A fitted model's guesses for known or invented materials:

Crystal & Symmetry & Functional & Shear modulus G [GPa] \\
\hline
hexagonal AlGa2Sc6 & P-62m & ML-r2SCAN & 45.1 \\